Estimated by a model fitted to DFT

Within ML-estimated r2SCAN+rVV10, the interface between Co(0001) and TaN-terminated TaN(11−21) (ε-TaN type) (remark: this method has passed no lab check, and failed one on pairs that react) is found to have a work of interfacial separation per unit area of 3.49 J m-2.
TaN(10-10) (P-6m2)/CuAl2(211) was studied in ML-estimated r2SCAN+rVV10, where its interface separation energy equals 1.81 J m-2.
Within ML-estimated r2SCAN+rVV10, Ni2Si(001)/Na2O(111) (remark: this method failed a lab check: work of separation) is found to have an interface separation energy of 1.06 J m-2.
Be(10-11)/Zr2Si(101) was studied in ML-estimated r2SCAN+rVV10, where its interface separation energy equals 3.18 J m-2.
Ru5Si3(110)/BeTe(110) was studied in ML-estimated r2SCAN+rVV10 (remark: this method failed a lab check: work of separation), where its interface separation energy equals 1.94 J m-2.
Within ML-estimated r2SCAN+rVV10, ZnCN2(100)/Ba2In2O5(100) is found to have an interface separation energy of 1.13 J m-2.
Within ML-estimated r2SCAN+rVV10, Fm-3m Na2O(111) on Pnma SrCaGe(100) is found to have an interface separation energy of 0.77 J m-2.
Within ML-estimated r2SCAN+rVV10, AuZn(110)/ScSi(010) is found to have an interface separation energy of 2.38 J m-2.
Within ML-estimated r2SCAN+rVV10, P41212 Ti5Si4(100) on Pm-3n Mo3Ga(111) is found to have an interface separation energy of 4.57 J m-2.
Zr2InN(0001)/NbRu(101) was studied in ML-estimated r2SCAN+rVV10, where its interface separation energy equals 4.4 J m-2.
Pm-3m LiTl(100) on P63mc CdS(11-20) was studied in ML-estimated r2SCAN+rVV10 (remark: this method failed a lab check: work of separation), where its interface separation energy equals 1 J m-2.
Ag(100)/KLuS2(10-14) was studied in ML-estimated r2SCAN+rVV10 (remark: this method failed a lab check: work of separation), where its interface separation energy equals 0.65 J m-2.